Surrogate-model predictions

Q: What does estimated r²SCAN+rVV10 give for P6/mmm NbAu2(10-10) on F-43m NiMnSb(110)?
A: The work of separation is 3.18 J/m².

Task: estimate the estimated r²SCAN+rVV10 result for ErMg (100) deposited on Nb5N6 (0001).
Answer: work of separation 3.29 J/m²

Task: estimate the estimated r²SCAN+rVV10 result for CdZnTe2 (100) [zincblende (110)] deposited on InNbO4 (110).
Answer: work of separation 0.63 J/m²

Q: What does estimated r²SCAN+rVV10 give for Os (0001) deposited on Th2N2Te (101) (remark: this method failed a lab check: work of separation)?
A: The work of separation is 1.58 J/m².